Machine-learning estimates, not calculations

surrogate HSE06 run on zinc-blende BN, F_N-Mn_B complex finished: binding energy of the neutral pair = 3.88 eV
ML-predicted HSE06 run on zinc-blende SiGe, nearest-neighbor pair of a silicon vacancy and chromium at a germanium site, an ordered alloy finished: binding energy of the pair in charge state -2 = 1.41 eV